Machine-learning estimates, not calculations

monoclinic HfO2 in P21/c, nearest-neighbor pair of lutetium replacing a hafnium atom and an arsenic atom occupying a hafnium site; surrogate HSE06; charge-conserving binding energy for As_Hf(+1) + Lu_Hf(0) → As_Hf–Lu_Hf(+1) 0.43 eV
4H-SiC in P63mc, Pt substituting for C next to interstitial C; ML-estimated HSE06 (remark: shallow levels aren't counted); transition level above valence band (+1/0) 1.34 eV
α-Al2O3 in R-3c, C on Al's site next to interstitial Li; ML-estimated HSE06; binding energy when E_F lies at the conduction band's bottom 4.29 eV
monoclinic ZrO2 in P21/c, B occupying one Zr site with the H interstitial as its nearest neighbour; surrogate HSE06 (remark: shallow levels aren't counted); +2/+1 charge-state transition energy above the VBM 0.57 eV